| Crystal | Symmetry | Theory | Result |
|---|---|---|---|
| cubic Co3TaS4 | P-43m, cubic | ML-r²SCAN | cohesive energy 4.83 eV/atom |
| LuFe8Mn7Se24 | P-1 | ML-r2SCAN+U | volume 21.4 Å³ per atom |
| HgSeS3 | P31 | ML-r²SCAN | magnetic moment 0.000 μB per atom |
| orthorhombic Ir3Y2Ca3 | Cmcm, orthorhombic | ML-r²SCAN | interband ε2 (1 eV) 28.0 |